Machine-learning estimates for known or invented materials (not calculations)

Calculations on AuF5Ga (P-1) with ML-r²SCAN and HSE06 yield a total (electronic + ionic) dielectric constant of 6.3.
Calculations on ZnSe(001) contacted by ScP with ML-r²SCAN with HSE06 band edges (remark: this method failed a lab check) yield an electron injection barrier of 1.0 eV.